Crystal & Symmetry & Case & Functional & Remark & Result \\
\hline
cubic Ag(100) on top of tetragonal Ba$_2$CaWO$_6$(001) & - & - & ML-r2SCAN+rVV10 with HSE06 band edges & this method failed a lab check & n-SBH 0.89 eV \\
CaTi3S & Cmcm & - & ML-PBEsol & - & E$_f$ -0.61 eV atom⁻¹ \\
amorphous Si55Sc45 oxide & - & - & ML-HSE06 & a learned potential made the glass & predicted gap with tail states 5.58 eV \\
junction between β-Al$_{0.75}$In$_{0.25}$GaO$_3$ and β-(Al$_{0.375}$Ga$_{0.625}$)$_2$O$_3$ on β-Al$_{0.75}$Ga$_{1.25}$O$_3$(001) & - & - & an ML model of a dielectric-dependent hybrid + spin-orbit coupling & this method failed a lab check & conduction band offset E$_c$(β-Al$_{0.75}$Ga$_{1.25}$O$_3$) − E$_c$(β-Al$_{0.75}$In$_{0.25}$GaO$_3$) 0.26 eV \\
cubic KMgF$_3$(100) on top of cubic In$_2$O$_3$(100) & - & - & ML-r2SCAN+rVV10 with HSE06 band edges & - & valence band offset E$_v$(KMgF$_3$) − E$_v$(In$_2$O$_3$) -2.51 eV \\
a-Ge$_{0.7}$Nb$_{0.3}$O$_{1.31}$N$_{0.56}$ on GaN & - & - & ML-r2SCAN with hybrid band edges & a learned potential made the glass; this method failed a lab check & electron tunneling barrier 0.77 eV \\
orthorhombic ZrSi$_2$(021) on a monoclinic Co$_2$Al$_9$(011) substrate & - & - & ML-r2SCAN+rVV10 & this method failed a lab check & work of separation 2.63 J/m2 \\
cubic TbZn(100) on top of orthorhombic Y$_3$TaO$_7$(100) & - & - & ML-r2SCAN+rVV10 with HSE06 band edges & this method failed a lab check; 4f levels left out & n-SBH 0.47 eV \\
orthorhombic Sr$_3$Sc$_5$InAu & Cmcm, #63 & Au vacancy diffusion, path: the easiest & ML-r2SCAN on a learned potential's paths & - & diffusion energy barrier 2.05 eV \\
Ga$_3$Hf/a-HfO$_2$ gate stack & - & - & ML-r2SCAN & a learned potential made the glass & unrelaxed work of adhesion 1.20 J/m2 \\
Rh(001)–Si-terminated La$_2$SiO$_5$(010) interface & - & - & ML-r2SCAN+rVV10 with HSE06 band edges & - & n-SBH 2.71 eV \\
tetragonal ZrGa$_2$In (111) & P4/mmm, #123 & - & ML-PBEsol & - & surface energy 0.73 J/m2 \\
tetragonal ordered Hg$_{0.5}$Zn$_{0.5}$F$_2$ & I4$_1$/a, #88 & - & ML-r2SCAN & - & conduction-band effective mass 0.42 mₑ \\
monoclinic CaZrWO$_6$ (001) & P2$_1$, #4 & from the bulk band edges & ML-r2SCAN & - & VBM depth below vacuum 7.73 eV \\
monoclinic Pd$_5$Te$_2$ & C2/m, #12 & - & ML-r2SCAN & - & bulk resistivity at room temperature 46.3 micro-ohm cm \\
Hf3Zn7In3N5 & P63/mmc & - & ML-r2SCAN, from the Fermi surface & - & directionally averaged Drude plasma energy 4.09 eV \\
Pb(111)–rutile-type GeO$_2$(101) interface & - & - & ML-r2SCAN+rVV10 & this method failed a lab check & work of separation 0.81 J/m2 \\
Ag2InAsS4 & P1 & - & ML-r2SCAN & - & valence-band hole effective mass 0.90 mₑ \\
monoclinic Sr$_2$BiTaSe$_6$ & C2/m, #12 & - & ML-r2SCAN & - & elastic shear modulus 19.2 GPa \\
Fe2Co3Ge & C2/m & (20-1) surface & an ML model of the study of adsorption in HSE06 (starting from r2SCAN+rVV10's structures) & - & HSE06 adsorption energy of CO -1.64 eV \\
Ta3Fe3Ni18Ge4Ir2 & P42/m & - & ML-r2SCAN & - & unscreened plasma frequency 2.02 eV \\
tetragonal ThZrGe$_2$O$_8$ & I-4m2, #119 & - & ML-r2SCAN & - & static dielectric constant 14.2 \\
YGa$_6$/BP(001) & - & - & ML-r2SCAN & - & interface energy 0.53 J/m2 \\
tetragonal SmPu$_4$O$_{10}$ & I4/m, #87 & - & ML-HSE06 & 4f levels left out & predicted energy gap 0.45 eV \\